ML-r2SCAN+rVV10 gives C12H19BeO3 [P-1] a hole effective mass of 10.5 mₑ.